ML estimates for known or invented materials.

ML-r2SCAN, quasi-harmonic to first order predicts that Al2Fe3B2 (Cmmm, no. 65) has a mean linear thermal expansion coefficient at room temperature from r2SCAN of 9.3 ppm/°C. ML-r2SCAN+rVV10 gives the (01-18) surface of Sc3PbS4 (R-3m, no. 166) a vacuum work function of 3.43 eV. ML-HSE06+SOC gives In0.0625Al0.9375As/In0.75Al0.25P on GaAs(001) (remark: this method failed a lab check) a valence-band offset (In0.0625Al0.9375As minus In0.75Al0.25P) of 0.05 eV. ML-r2SCAN+rVV10 gives the (111) surface of La3RuC5 (I4/mcm) a surface energy σ of 1.25 J m-2. ML-HSE06+SOC predicts that a CdMgS (Cd fraction 0.4375)/AlGaP (Al fraction 0.25) heterostructure on GaAs(001) (remark: this method failed a lab check) has a valence-band offset (Cd0.4375Mg0.5625S minus Al0.25Ga0.75P) of -1.55 eV. ML-r2SCAN meta-GGA gives Zn2Ni5Mg (P4/mmm, no. 123) a rigidity modulus of 67 GPa. ML-optB86b-vdW predicts that PtI (R-3m, no. 166) has a heat of formation of -0.07 eV per atom. ML-r2SCAN meta-GGA gives BiAg2Cu4SbS8 (Pmn21, no. 31) an electronic dielectric permittivity ε_el (r2SCAN meta-GGA) of 11.5. ML-r2SCAN+rVV10 predicts that C6H16O4Ag2N2 (P21/c, no. 14) has an effective mass of electrons of 1.42 m0. ML-r2SCAN meta-GGA gives the (210) surface of ZnBePdRh (F-43m, no. 216) a vacuum work function of 4.47 eV. ML-HSE06 hybrid DFT gives Ca4LaO10B3 (Cm, no. 8) a predicted electronic band gap of 6.12 eV. ML-r2SCAN+rVV10 predicts that cubic LaRu2(111) on top of cubic SrZrO3(110) (remark: this method failed a lab check) has a work of separation (WoS) of 1.61 J m-2. ML-r2SCAN meta-GGA gives the (401) surface of Sn5Ge4 (C2/m) a surface energy σ of 0.78 J m-2. ML-r2SCAN with HSE06 band edges gives InGaAs2(110) with a Cu2Sb overlayer (remark: this method failed a lab check) an E_c − E_F at the interface of 0.01 eV. ML-r2SCAN meta-GGA predicts that the (011) surface of HfNa2S3 (Fddd, no. 70) has an ionization potential (IP) of 5.25 eV. ML-r2SCAN meta-GGA predicts that the (110) surface of La2Y2ThGe5Ru3 (Ibam) has a surface energy σ of 1.24 J m-2.